According to ML-r²SCAN, the (112̄) surface of TlMgSe [C2/m] has an E_ads(C) from r2SCAN of 4.57 eV.

According to ML-RPBE, the (001) surface of Nb13Rh3 [Amm2] has an O adsorption energy (RPBE) of -2.02 eV.

According to ML-r²SCAN, the (010) surface of Y₆Sc₃Zn₁₀Ni₄Ge [P1] has an E_ads(H) from r2SCAN of -0.96 eV.

According to ML-RPBE, the (110) surface of Sr₂Au₇Zn [P4̄m2] has a H adsorption energy (RPBE) of 0.09 eV.

At the ML-RPBE level, the (210) surface of Ti₃Cd₃Ru₆RhO₂₄ [P4̄m2] shows an O adsorption energy (RPBE) of 1.50 eV.

At the ML-RPBE level, the (130) surface of SrCoO₂ [Cmcm] shows a H adsorption energy (RPBE) of 0.08 eV.

At the ML-r²SCAN level, the (100) surface of HfC [Fm3̄m] shows an OH adsorption energy (r2SCAN) of -0.27 eV.

At the ML-BEEF-vdW, on RPBE's structures level, the (011̄2) surface of Gd₄Hf₃O₁₂ [R3] shows an energy of adsorption E_ad of chlorine at the BEEF-vdW level of -0.37 eV.

According to ML-RPBE, the (001) surface of LaRu₂N₂ [Fddd] has a C adsorption energy (RPBE) of 2.48 eV.

At the ML-RPBE level, the (111) surface of Sc₂HfPt₉ [P4/mmm] shows a H adsorption energy (RPBE) of -0.59 eV.

According to ML-RPBE, the (112) surface of BaCoPd₄AuSn [P4/mmm] has a H adsorption energy (RPBE) of -0.41 eV.

At the ML model of the study of adsorption in HSE06+D4 (starting from r2SCAN's structures) level, the (312̄) surface of Tl₃Y₂ScS₆ [C2/m] shows a HSE06-D4 adsorption energy of OH of 0.39 eV.

According to an ML model of the study of adsorption in HSE06+D4 (starting from r2SCAN+rVV10's structures), the (100) surface of Nb₆GaTm [Pm3̄] has an energy of adsorption of hydrogen from D4-corrected HSE06 of -1.15 eV.

At the ML model of the study of adsorption in HSE06+D4 (starting from r2SCAN's structures) level, the (001) surface of TaTiIr₂ [Pmmn] shows a HSE06-D4 adsorption energy of CO of -2.16 eV.

According to ML-RPBE, the (101̄1) surface of TaB₂ [P6/mmm] has a N adsorption energy (RPBE) of -0.66 eV.

At the ML-r²SCAN level, the (111) surface of Ba3Ta [Pm-3m] shows an E_ads(F) from r2SCAN of -2.96 eV.

At the ML-RPBE level, the (101) surface of ZrTiSi [Pnma] shows a N adsorption energy (RPBE) of -2.65 eV.

At the ML-r²SCAN level, the (010) surface of TiW₅ [Cmmm] shows an E_ads(H) from r2SCAN of -1.09 eV.

At the ML-r²SCAN level, the (101̄0) surface of Y₄Sc₂Sn₉Te₉ [P6₃/mcm] shows an E_ads(H) from r2SCAN of -0.30 eV.

At the ML model of the study of adsorption in HSE06+D4 (starting from r2SCAN's structures) level, the (0001) surface of SrTi(BO₃)₂ [R3̄] shows a HSE06-D4 adsorption energy of CO of -0.31 eV.

At the ML-r²SCAN level, the (111) surface of NbMnZr₄ [F4̄3m] shows an E_ads(H) from r2SCAN of -1.18 eV.

According to an ML model of the study of adsorption in HSE06+D4 (starting from r2SCAN's structures), the (010) surface of Ca2CuTeO6 [P-1] has a HSE06-D4 adsorption energy of OH of 0.91 eV.

At the ML model of the study of adsorption in HSE06+D4 (starting from r2SCAN's structures) level, the (0001) surface of Sc₂NiSb₆Au₂ [P3̄1m] shows a HSE06-D4 adsorption energy of NH₃ of -0.75 eV.

According to ML-BEEF-vdW, on RPBE's structures, the (112) surface of PmScSiO₅ [P4/nmm] has an energy of adsorption E_ad of hydrogen at the BEEF-vdW level of 0.64 eV.

According to ML-RPBE, the (110) surface of Ni₅CuZn₄ [P4/mmm] has an O adsorption energy (RPBE) of 0.34 eV.

According to ML-RPBE, the (100) surface of La₂NbO₄(AsO₄) [I4̄m2] has a N adsorption energy (RPBE) of 2.82 eV.

According to ML-RPBE, the (100) surface of Zr₃Fe₂Al₃ [C2/m] has a H adsorption energy (RPBE) of -0.62 eV.

According to ML-RPBE, the (010) surface of Y2Zn5Sn3 [Cmmm] has an O adsorption energy (RPBE) of -0.49 eV.

At the ML-RPBE level, the (111) surface of ErHfIr₂ [Fm3̄m] shows a Cl adsorption energy (RPBE) of -2.23 eV.

According to ML-RPBE, the (100) surface of ScHf₃N₄ [Pm3̄m] has a S adsorption energy (RPBE) of -1.80 eV.

According to an ML model of the study of adsorption in HSE06 (starting from r2SCAN's structures), the (110) surface of Ir3B2 [Imma] has an adsorption energy E_ads of CO calculated with the HSE06 hybrid functional of -2.00 eV.

According to ML-r²SCAN, the (010) surface of Co₂VSe₃ [P2₁/m] has a H₂O adsorption energy (r2SCAN) of -0.27 eV.